Task: estimate the ML-r²SCAN+rVV10 result for CsRbAg2OI2 in I4mm.
Answer: estimated energy gap 1.70 eV